A fitted model's guesses for known or invented materials

ML-HSE06 run on C5H2S4 [P2_12_12_1, orthorhombic], substitutional N impurity at the S site (remark: further charges may be stable) finished: (0/−) defect level above the top of the valence band = 1.5 eV
ML-r2SCAN with HSE06 band edges run on Rb2TiSi6O15 [Cc], In on Ti's site (remark: further charges may be stable) finished: (0/−) defect level above the top of the valence band = 2.0 eV
ML-r2SCAN with HSE06 band edges run on SrMgSbF [P4/nmm, tetragonal], substitutional O impurity at the F site (remark: further charges may be stable) finished: (0/−) defect level above the top of the valence band = 0.0 eV
ML-r2SCAN with HSE06 band edges run on CaHfS3 [Pnma, orthorhombic], Ca-on-Hf antisite (remark: further charges may be stable) finished: (0/−) defect level above the top of the valence band = 0.2 eV